Approximate values from a learned model for materials that may not exist (not calculations):

Calculations on Ge4Na3Pt6Sn2(011) (Fmmm) with ML-DFT (r2SCAN) yield a work function φ of 3.9 eV.